Predictions of a model fitted to DFT for known or invented materials (not calculations):

We ran ML-r²SCAN+U and HSE06 on CaNbO4 (I4122) and found that its magnitude of the hydrostatic piezoelectric coefficient d_h is 0.00 pC/N.